Learned estimates of DFT results:

With an ML model of a learned potential, we obtain for glassy Ga14Ge30Se36Si20 a ρ_mass of 4.36 g/cm3.

With an ML model of a learned potential, we obtain for glassy As24Ge10Se49Sn17 a ρ_mass of 4.78 g/cm3.

With an ML model of a learned potential, we obtain for glassy Si0.67Al0.28Ta0.05OxNy (N/(N+O) = 0.36) a ρ_mass of 3.05 g/cm3.

Calculations on glassy Ge15Si12Te73 with an ML model of a learned potential yield a ρ_mass of 4.96 g/cm3.

Calculations on glassy Al6Ga12Te82 with an ML model of a learned potential yield a ρ_mass of 5.44 g/cm3.

With an ML model of a learned potential, we obtain for glassy Ge40Sb25Te35 a ρ_mass of 5.60 g/cm3.

With an ML model of a learned potential, we obtain for amorphous Cu59Si35Mg6 oxide a ρ_mass of 3.28 g/cm3.

With an ML model of a learned potential, we obtain for glassy Al2O3-Ta2O5-SiO2 (29.7 mol% Ta2O5 and 19.8 mol% SiO2, balance Al2O3) a ρ_mass of 4.64 g/cm3.